RbErTe2 (rubidium erbium telluride) (R-3m) by ML-GW (G₀W₀@r2SCAN) (remark: 4f levels left out) → estimated band gap 2.68 eV
Fd-3m Ca2Ta2O7(100) on R-3m RbYS2(10-11) by ML-r2SCAN+rVV10 with HSE06 band edges → valence offset (film less substrate) -0.08 eV